Estimated by a model fitted to DFT

estimated r²SCAN+rVV10 run on Pnma Ru4Si3(001) on Fm-3m NaCl(100) (remark: this method failed a lab check: work of separation) finished: work of separation = 0.64 J/m²
estimated r²SCAN+rVV10 run on Co (0001)/HfO2 (110) (polar orthorhombic hafnia structure) stack (remark: this method failed a lab check: a work of adhesion's change between two substrates) finished: work of separation = 1.75 J/m²
estimated r²SCAN+rVV10 run on TiSi2 (001) [Cmcm]/Nd2O2Se (0001) interface (remark: this method failed a lab check: work of separation) finished: work of separation = 1.24 J/m²
estimated r²SCAN+rVV10 run on AgScSe2 (0001)/Nd2O2S (0001) interface finished: work of separation = 1.04 J/m²
estimated r²SCAN+rVV10 run on TiB2 (10-12)/SiO2 (001) [I-42d] interface (remark: this method failed a lab check: work of separation) finished: work of separation = 2.52 J/m²
estimated r²SCAN+rVV10 run on P213 PdGa(111) on R-3m RbLuO2(0001) (remark: this method failed a lab check: work of separation) finished: work of separation = 0.63 J/m²
estimated r²SCAN+rVV10 run on R-3m Y2C(0001) on P63/mmc Hf2S(0001) finished: work of separation = 3.21 J/m²
estimated r²SCAN+rVV10 run on WN (10-10)/Cu2CdSnS4 (001) interface (remark: this method failed a lab check: work of separation) finished: work of separation = 0.63 J/m²
estimated r²SCAN+rVV10 run on Pd5B2 (100)/TiSi (110) interface finished: work of separation = 3.03 J/m²
estimated r²SCAN+rVV10 run on Pt (001)/AlN (10−10) (wurtzite type) stack (remark: this method failed its lab check) finished: work of separation = 3.04 J/m²
estimated r²SCAN+rVV10 run on P-62m TaN(10-11) on Fm-3m Cu(100) finished: work of separation = 2.77 J/m²
estimated r²SCAN+rVV10 run on I41/amd Sn(100) on Pnma K2SO4(100) (remark: this method failed a lab check: work of separation) finished: work of separation = 0.2 J/m²
estimated r²SCAN+rVV10 run on RuAl2 (001)/HoN (100) interface finished: work of separation = 1.79 J/m²
estimated r²SCAN+rVV10 run on WSe2 (0001)/BaMg2P2 (0001) interface finished: work of separation = 0.44 J/m²
estimated r²SCAN+rVV10 run on Sr2Nb2O7 (010)/cubic SrZrO3 (100) interface finished: work of separation = 1.15 J/m²
estimated r²SCAN+rVV10 run on Al (111)/GaF3 (0001) interface (remark: this method failed a lab check: work of separation) finished: work of separation = 1.96 J/m²
estimated r²SCAN+rVV10 run on Pnma IrSi(101) on P6/mmm FeSn(20-21) finished: work of separation = 2.42 J/m²
estimated r²SCAN+rVV10 run on Pnnm FeP2(101) on Pm-3m SrZrO3(100) finished: work of separation = 1.8 J/m²
estimated r²SCAN+rVV10 run on Pm-3m KMgF3(100) on P21/c As2S3(010) finished: work of separation = 0.24 J/m²
estimated r²SCAN+rVV10 run on Ni5Ge3 (100)/Al4C3 (0001) interface (remark: this method failed a lab check: work of separation) finished: work of separation = 2.03 J/m²
estimated r²SCAN+rVV10 run on Ir2P (110)/NbPd3 (112) interface finished: work of separation = 3.93 J/m²
estimated r²SCAN+rVV10 run on LaRh (010)/KO (010) interface (remark: this method failed a lab check: work of separation) finished: work of separation = 0.82 J/m²
estimated r²SCAN+rVV10 run on DyH2 (110)/KF (100) interface (remark: this method failed a lab check: work of separation) finished: work of separation = 0.36 J/m²
estimated r²SCAN+rVV10 run on RuO2 (100)/Sn2S3 (101) interface (remark: this method failed a lab check: work of separation) finished: work of separation = 0.45 J/m²
estimated r²SCAN+rVV10 run on YNi2 (111)/Na2Te (111) interface (remark: this method failed a lab check: work of separation) finished: work of separation = 1.25 J/m²
estimated r²SCAN+rVV10 run on AlInN2 (010) [wurtzite (10-10)]/4H SiC (11-20) interface finished: work of separation = 2.63 J/m²
estimated r²SCAN+rVV10 run on MoC (11-20)/LiCl (100) interface (remark: this method failed a lab check: work of separation) finished: work of separation = 0.51 J/m²
estimated r²SCAN+rVV10 run on CuPd(110) on BiOCl(001) (matlockite structure) (remark: this method failed a lab check: a work of adhesion's change between two substrates) finished: work of separation = 0.62 J/m²
estimated r²SCAN+rVV10 run on Al (100)/Ca (110) interface finished: work of separation = 1.45 J/m²
estimated r²SCAN+rVV10 run on YRh2 (100)/TiGa3 (112) interface finished: work of separation = 3.55 J/m²
estimated r²SCAN+rVV10 run on Pm-3m RuAl(100) on I4/mmm VNi3(001) finished: work of separation = 5.81 J/m²
estimated r²SCAN+rVV10 run on NbP (001)/PtSn (10-10) interface finished: work of separation = 2.91 J/m²